compound; space group; method; hole mass [mₑ]
CoRbCsCl4; P2_1/m, monoclinic; ML-r2SCAN+U; 11